Approximate values from a learned model (not first-principles results).

Calculations on the monoclinic Ti<sub>2</sub>ON<sub>2</sub>(20-1) surface (C2/m, No. 12) with ML-r2SCAN yield a VBM depth below vacuum of 6.3 eV.
With ML-r2SCAN, we obtain for orthorhombic Fe<sub>4</sub>NiSb<sub>4</sub>Ru<sub>7</sub> (Pmmn, No. 59) a Drude plasma frequency of 3.2 eV.